Estimated by a model fitted to DFT

Q: What does ML-r2SCAN+rVV10 give for a Ba<sub>3</sub>P<sub>2</sub>O<sub>8</sub>(0001)/RhF<sub>3</sub>(01-12) stack?
A: The work of separation is 0.61 J/m2.

Task: estimate the ML-r2SCAN+rVV10 result for a BaPd(010)/Xe(110) stack (remark: this method failed a lab check: work of separation).
Answer: work of separation 0.15 J/m2